ML estimates for real and hypothetical materials:

Formula & Symmetry & Method & Mean electron effective mass [electron masses] \\
\hline
BaCaMgSbAs & Cmc2$_{1}$, orthorhombic & ML-r2SCAN+rVV10 & 0.4 \\
BaLa$_{3}$As$_{3}$S & Pmmn, orthorhombic & ML-r²SCAN & 0.3 \\
ZnHPO4·H2O & P-1 & ML-r2SCAN+rVV10 & 0.5 \\
Tb$_{2}$HfS$_{5}$ & Pnma, orthorhombic & ML-r²SCAN & 0.7 \\